Learned estimates of DFT results for possibly hypothetical materials.

ML-r2SCAN meta-GGA predicts that a-(SiO2)0.67(SnO2)0.27(ZnO)0.06 (remark: a learned potential made the glass) has a static relative permittivity of 6.1.
ML-r2SCAN meta-GGA predicts that a-La0.54Sn0.46O0.901N0.552 (remark: a learned potential made the glass) has a static relative permittivity of 24.
ML-r2SCAN meta-GGA gives a-(Ta2O5)0.527(WO3)0.305(GeO2)0.168 (remark: a learned potential made the glass) a static relative permittivity of 16.
ML-r2SCAN meta-GGA gives a-(Al2O3)0.6(ZrO2)0.192(BaO)0.128(SiO2)0.08 (remark: a learned potential made the glass) a static relative permittivity of 10.
ML-r2SCAN meta-GGA predicts that a-(B2O3)0.339(P2O5)0.274(ZrO2)0.387 (remark: a learned potential made the glass) has a static relative permittivity of 6.8.
ML-r2SCAN meta-GGA gives a-(SnO2)0.804(In2O3)0.087(BaO)0.109 (remark: a learned potential made the glass) a static relative permittivity of 14.
ML-r2SCAN meta-GGA predicts that amorphous Cu59Si22Zn11P8 oxide (remark: a learned potential made the glass) has a static relative permittivity of 9.
ML-r2SCAN meta-GGA gives a-Si0.62Al0.23Ba0.15O0.612N0.748 (remark: a learned potential made the glass) a static relative permittivity of 9.
ML-r2SCAN meta-GGA predicts that amorphous Ge26As16Te33Se25 (remark: a learned potential made the glass) has a static relative permittivity of 16.
ML-r2SCAN meta-GGA gives amorphous Ir62Si19Zr19 oxide (remark: a learned potential made the glass) a static relative permittivity of 13.
ML-r2SCAN meta-GGA predicts that amorphous Ge68Y32 oxynitride with 24% N (remark: a learned potential made the glass) has a static relative permittivity of 13.
ML-r2SCAN meta-GGA gives a-(SiO2)0.964(B2O3)0.036 (remark: a learned potential made the glass) a static relative permittivity of 3.7.
ML-r2SCAN meta-GGA predicts that amorphous Hf60Lu40 oxide (remark: a learned potential made the glass) has a static relative permittivity of 17.
ML-r2SCAN meta-GGA gives a-(ZnO)0.817(Na2O)0.075(ZrO2)0.108 (remark: a learned potential made the glass) a static relative permittivity of 13.
ML-r2SCAN meta-GGA predicts that a-Al0.64Lu0.36O0.6N0.6 (remark: a learned potential made the glass) has a static relative permittivity of 13.
ML-r2SCAN meta-GGA gives a-(BaO)0.717(P2O5)0.127(ZnO)0.127(La2O3)0.029 (remark: a learned potential made the glass) a static relative permittivity of 14.
ML-r2SCAN meta-GGA predicts that amorphous Zn77Sb17B6 oxide (remark: a learned potential made the glass) has a static relative permittivity of 13.
ML-r2SCAN meta-GGA gives amorphous Hf90N10 oxide (remark: a learned potential made the glass) a static relative permittivity of 19.
ML-r2SCAN meta-GGA predicts that amorphous La71Si18Fe11 oxide (remark: a learned potential made the glass) has a static relative permittivity of 21.
ML-r2SCAN meta-GGA predicts that a-WO3 (remark: a learned potential made the glass) has a static relative permittivity of 13.
ML-r2SCAN meta-GGA predicts that a-(SiO2)0.742(CaO)0.227(Y2O3)0.031 (remark: a learned potential made the glass) has a static relative permittivity of 6.5.
ML-r2SCAN meta-GGA gives a-(SiO2)0.815(La2O3)0.087(ZrO2)0.098 (remark: a learned potential made the glass) a static relative permittivity of 7.4.
ML-r2SCAN meta-GGA gives amorphous Si82K18 oxide (remark: a learned potential made the glass) a static relative permittivity of 4.9.
ML-r2SCAN meta-GGA predicts that amorphous N44Zr28Si20Ta8 oxide (remark: a learned potential made the glass) has a static relative permittivity of 11.